Estimates, from a fitted model

Columns: ML-estimated band gap [electronvolts]; ML-estimated bulk modulus [GPa]; ML-estimated highest phonon frequency [cm⁻¹]
Rb0.98K0.02GdS2: 3.8 45 263
Na2Dy2Zr3O10: 5.1 130 762
RbSm2Ag3O0.15Se4.85: 1.7 45 245
YPbAuO5: 1.9 140 660
Sr3Nd3TaP12O28: 4.2 50 1131
Li0.75Na2.25N: 1.4 33 562
Ba2As1.55Sb0.45S5: 2.0 30 414
monoclinic H8C16Br1.95N2O2F0.05 [P21/c, monoclinic]: 1.6 13 3345
Ba2.8Sr0.2Ti2ZrO9: 3.3 140 722
Sr3In6Te12C2S3: 1.4 24 663
Ba0.51Eu0.001ICl1.489 [Pnma]: 2.6 17 265
Ga0.01TeSn1.01In0.0099I0.0001: 0.25 37 55.0
CsHf0.6W1.4O6: 3.5 76 983
Ge3H9N: 4.8 10 2469
Ba2ZrPtO6: 2.5 170 753
Gd4Si3Se4O8: 3.1 90 875